BGa3O9(102) surface [P4_2/mmc, no. 131], from the bulk band edges by ML-DFT-HSE06 → ionization energy 7.98 eV